Estimated by a model fitted to DFT

Within ML-hybrid DFT (HSE06), the complex formed by Ba incorporated on the Hf sublattice and a Hf interstitial (Ba_Hf–Hf_i) in monoclinic hafnium oxide (remark: shallow levels aren't counted) is found to have a (+1/+2) charge transition level above the VBM of 4.01 eV.
Within ML-hybrid DFT (HSE06), the complex formed by F incorporated on the O sublattice and Na incorporated on the Si sublattice (F_O–Na_Si) in alpha-quartz silica (P3_221, #154) (remark: shallow levels aren't counted) is found to have a (0/+1) charge transition level above the VBM of 1.13 eV.
The complex formed by an interstitial Cl atom and an interstitial H atom (Cl_i–H_i) in θ-alumina was studied in ML-estimated hybrid DFT (HSE06) (remark: shallow levels aren't counted), where its (0/+1) charge transition level above the VBM equals 2.93 eV.
The complex formed by Be incorporated on the Zr sublattice and an interstitial K atom (Be_Zr–K_i) in monoclinic zirconia (P2_1/c, #14) was studied in ML-estimated hybrid DFT (HSE06) (remark: shallow levels aren't counted), where its (+1/+2) charge transition level above the VBM equals 0.54 eV.
The complex formed by Mg incorporated on the Si sublattice and an interstitial Fe atom (Mg_Si–Fe_i) in 4H-silicon carbide was studied in estimated hybrid DFT (HSE06) (remark: shallow levels aren't counted), where its (0/+1) charge transition level above the VBM equals 0.44 eV.